These calculated values have been blurred a little, so none is exact

approximate HSE06 predicts that a complex of fluorine incorporated on the nitrogen sublattice and sulfur incorporated on the nitrogen sublattice (F_N–S_N) in wurtzite GaN has a complex binding energy (positive if bound) for (F_N–S_N)³⁺ from F_N²⁺ + S_N⁺ of -0.88 eV. approximate HSE06 predicts that a complex of indium incorporated on the zinc sublattice and an oxygen vacancy defect (In_Zn–Vac_O) in wurtzite ZnO has a complex binding energy (positive if bound) for neutral pair from neutral constituents of 0.5 eV. approximate HSE06 gives a complex of nitrogen incorporated on the carbon sublattice and oxygen incorporated on the carbon sublattice (N_C–O_C) in 3C-SiC a complex binding energy (positive if bound) for (N_C–O_C)³⁺ from N_C⁺ + O_C²⁺ of -0.88 eV. approximate HSE06 predicts that a complex of magnesium incorporated on the silicon sublattice and tin incorporated on the silicon sublattice (Mg_Si–Sn_Si) in alpha-quartz SiO₂ has a complex binding energy (positive if bound) for EF = Ev + Eg/2 of 0.26 eV. approximate HSE06 predicts that In on Hf's site next to Y on Hf's site in monoclinic HfO2 (P21/c) (remark: the host may rearrange around In_Hf–Y_Hf(0)) has a complex binding energy (positive if bound) for (In_Hf–Y_Hf)⁰ from In_Hf⁰ + Y_Hf⁰ of 1.06 eV.